Estimates, from a fitted model

Columns: ML-estimated band gap [eV]; ML-estimated enthalpy of formation [eV/atom]
GaP0.21Sb0.79 | 0.89 -0.27
BeFe₂O₄ | 2.02 -2.08
HoSbSe2O | 0.87 -1.74
Y₀.₉₉Bi₀.₀₁PO₄ | 7.99 -3.39
Li2CdSiSe4 | 2.82 -0.97
Hg₃Te₂F₂ | 2.20 -0.85
K₂Ho₂As₂Se₉ | 1.64 -1.06
ordered AlTe₀.₅S₀.₅ | 2.09 -0.78
GdSeBO₂ | 3.24 -2.68
K₁.₉Ag₀.₁ZnSnSe₄ | 2.15 -0.94
Cs0.75Rb0.25NaSe | 2.78 -1.29
YSbBr₀.₄F₇.₆ | 4.47 -3.03
Na₂In₀.₀₂Ga₁.₉₈GeS₆ | 3.27 -0.98
HoInO₃ | 3.72 -2.93
Li₆Mn₂Sn₃Te₆O₂₆ | 2.74 -1.73
Ca6MgZn3PbN8 | 1.79 -0.76
Cs₂Se | 3.26 -1.32
Sn₀.₂₅Mn₀.₇₅Se | 1.55 -0.67
Cd₀.₁₈Zn₀.₅S₀.₅Se₀.₈₂ | 2.04 -0.53
RbBiCl₄ | 3.50 -1.46
RbGdZnSe₃ | 2.85 -1.60
Sr₂Mn₀.₈₉Al₁.₁₁O₅ | 2.44 -3.02
Cs2KVS4 | 2.32 -1.33
CuBi₀.₀₈Pt₀.₉₂S₂ | 0.83 -0.35
Cd0.8B0.8Sb0.2Te0.2 | 1.17 0.06
SmMnRhO₅ | 1.22 -2.30
Na3Sb0.5Bi0.5Se4 | 1.62 -0.83
Ti₀.₆₄Ta₁.₃₆N₃.₀₃O₀.₁₂ | 1.47 -1.30
Cd₂GaAgSe₄ | 1.44 -0.60
P0.2Ti0.8S3 | 1.33 -0.96
Hg₀.₂₇Zn₀.₇₃Te | 1.24 -0.46
TlSn₀.₁₉Pb₀.₈₁Br₃ | 2.71 -0.94